Estimates from a network trained on simulations for possibly hypothetical materials

Sr2OSe (Pm) was studied in ML-HSE, where its predicted band gap equals 3.30 eV. Within ML-r²SCAN, Y3LaSi3 (R3c) is found to have a shear modulus of 42.0 GPa. amorphous Zr35Cu49N16 was studied in ML-r²SCAN (remark: a learned potential made the glass; the modulus is about 15% above a fully relaxed glass's), where its Young's modulus equals 109 GPa. The (001) facet of BaCu2B2O6 (I-42m) was studied in ML-r²SCAN, where its surface energy equals 0.54 J/m2. Within ML-r2SCAN+rVV10 with HSE06 band edges, Pmc21 AlInN2(100) [wurtzite (11-20)]/I-42d CuGaS2(110) is found to have a valence offset (film less substrate) of -0.77 eV. amorphous Si62B32Zr6 oxide was studied in ML-r2SCAN with HSE06's shift (remark: a learned potential made the glass; this method failed a lab check), where its predicted Tauc gap equals 6.47 eV. Within ML-r2SCAN+rVV10, amorphous NbSiInOx (Nb:Si:In = 57:27:16) (remark: a learned potential made the glass) is found to have a formation energy of -2.74 eV/atom. Within ML-HSE06 + spin-orbit coupling, the interface of MgS1−xSex (x = 0.5625) with In0.1875Al0.25Ga0.5625As0.3125Sb0.6875 on GaSb(001) (remark: this method failed a lab check) is found to have a hole barrier from the first layer into the second of -2.16 eV. ScI2Bi2 (C2/m) was studied in ML-r2SCAN+rVV10, where its predicted band gap equals 0.10 eV. The (02-21) facet of AlCuIn3Ti3Ge4 (R3m) was studied in an ML model of the study of adsorption in HSE06+D4 (starting from r2SCAN's structures), where its adsorption energy of CH3 by HSE06+D4 equals 0.20 eV. Within ML-r2SCAN+rVV10 with HSE06 band edges, Cu on Mg's site in MgCd3Se4 (I-42m) (remark: further charges may be stable) is found to have a transition level above valence band (0/-1) of 1.18 eV. Within ML-r²SCAN, amorphous B64Te28Fe8 oxide (remark: a learned potential made the glass) is found to have a static dielectric constant of 8.6. A neutral Ca vacancy (V_Ca) in Zn7Mg12Ca2 (P-6) (Ca-rich) was studied in ML-r²SCAN, where its defect formation energy equals 2.30 eV. double-layer SbAsO3 was studied in ML-r2SCAN+rVV10 (remark: this method failed a lab check), where its work of separation equals 0.358 J/m². Zn3Si7Ag12BiS24 (P1) was studied in ML-G0W0 with spin-orbit coupling, where its predicted band gap equals 1.03 eV. Within ML-G0W0 with spin-orbit coupling, InBaF5 (C2/c) is found to have a predicted band gap of 9.28 eV. In2Tl4CsFrBr12 (R-3) was studied in ML-r2SCAN+rVV10, where its predicted band gap equals 3.04 eV. Within ML-r²SCAN, the (11-20) surface of Ca4MnGa5Ge6Rh12 (R3m) is found to have a work function of 4.02 eV. Within ML-r²SCAN, MgZnSi2Ni10 (C2/m) is found to have a phonon-limited resistivity at 300 K of 16.7 μΩ cm. Within ML-r2SCAN+U, the (010) facet of Ru2Pd2CuCd4O14 (Pbam) is found to have a surface energy of 1.22 J/m2. Within ML-r2SCAN+U, NiMo2O10P2 (C2/m) (remark: without LO-TO splitting) is found to have a top optical phonon of 1138 cm-1. Within ML-HSE06 + spin-orbit coupling, the interface of CdSe1−xTex (x = 0.3125) with InP on InP(110) (remark: this method failed a lab check) is found to have a hole barrier from the first layer into the second of 0.26 eV. Within ML-r2SCAN+rVV10, NaLiC2O4·8H2O (P-1) is found to have a shear modulus of 10.2 GPa. Within ML-r²SCAN, ZnAl4SrSi4O16 (P3) is found to have a shear modulus of 43.3 GPa. Within ML-r2SCAN with HSE06 band edges, RuB2 on AlAs(001) (remark: this method failed a lab check) is found to have an electron barrier of 0.81 eV. Within ML-r²SCAN, Cs2VPSe3O3 (P21/m) is found to have a hole mass of 3.9 m_e. Within ML-r2SCAN+rVV10, the (0001) facet of BiGa2In7Sb5As3 (R-3m) is found to have a work function of 4.62 eV. Within ML-r2SCAN+rVV10, the (310) facet of AlInCaSe4 (P4/nbm) is found to have a surface energy of 0.48 J/m2. Within ML-r²SCAN, Au6Pt4In3MgY (P2/m) is found to have a predicted band gap of 0.00 eV. Pbam Pb3O4(100) covered by P63/mmc Ti2AlC(0001), fit 2 was studied in ML-r2SCAN+rVV10 with HSE06 band edges (remark: this method failed a lab check), where its electron barrier equals 0.20 eV. monolayer HfSe2 on Ir(111) was studied in ML-r2SCAN+rVV10 with HSE06 band edges (remark: this method failed a lab check), where its electron barrier equals 0.43 eV. Within ML-r²SCAN, Ga3NiSn3 (C2/m) is found to have a shear modulus of 24.1 GPa.